{"formula": "C26H30N4O9", "sg": "C2", "xc": "ML-r²SCAN+rVV10", "effective mass of holes [m_e]": 14}
{"formula": "F₃H₁₅N₄O₂Si₁₅", "sg": "P1̄", "xc": "ML-r²SCAN+rVV10", "effective mass of holes [m_e]": 3}
{"formula": "CdTi2O2(PO4)2", "sg": "Fdd2", "xc": "ML-DFT-r2SCAN", "effective mass of holes [m_e]": 4}
{"formula": "calcium cadmium zinc telluride (CaCd₂ZnTe₄)", "sg": "I4̄", "xc": "ML-r²SCAN+rVV10", "effective mass of holes [m_e]": 1.0}
{"formula": "B₂CaH₁₀LiN₂", "sg": "P1̄", "xc": "ML-DFT-r2SCAN", "effective mass of holes [m_e]": 4}
{"formula": "F₃LiN₄Pr₂Si₂", "sg": "C2/c", "xc": "ML-DFT-r2SCAN", "effective mass of holes [m_e]": 1.9}
{"formula": "Li2MgFeO4", "sg": "Pnma", "xc": "ML-r²SCAN+U", "effective mass of holes [m_e]": 4}
{"formula": "potassium lanthanum oxide (K₃LaO₃)", "sg": "C2/m", "xc": "ML-r²SCAN+rVV10", "effective mass of holes [m_e]": 7}
{"formula": "cesium beryllium chloride (CsBeCl₃)", "sg": "R3m", "xc": "ML-r²SCAN+rVV10", "effective mass of holes [m_e]": 3.0}
{"formula": "Gd6WO12", "sg": "R-3", "xc": "ML-DFT-r2SCAN", "effective mass of holes [m_e]": 5}
{"formula": "cadmium iron bromide (CdFeBr₄)", "sg": "C2", "xc": "ML-r²SCAN+rVV10", "effective mass of holes [m_e]": 8}
{"formula": "LaORbS", "sg": "R3m", "xc": "ML-r²SCAN+rVV10", "effective mass of holes [m_e]": 2.4}
{"formula": "AgBi₂Br₃Cl₂S₃Th", "sg": "P2₁/m", "xc": "ML-r²SCAN+rVV10", "effective mass of holes [m_e]": 1.8}
{"formula": "rubidium thallium bismuth fluoride (Rb₈Tl₄Bi₃F₂₁)", "sg": "P1̄", "xc": "ML-r²SCAN+rVV10", "effective mass of holes [m_e]": 2.2}
{"formula": "cesium cerium manganese sulfide (Cs₂Ce₂MnS₆)", "sg": "C2/m", "xc": "ML-r²SCAN+rVV10", "effective mass of holes [m_e]": 7}
{"formula": "Ag₆Bi₃Cl₂F₉O₃", "sg": "P2₁2₁2", "xc": "ML-DFT-r2SCAN", "effective mass of holes [m_e]": 7}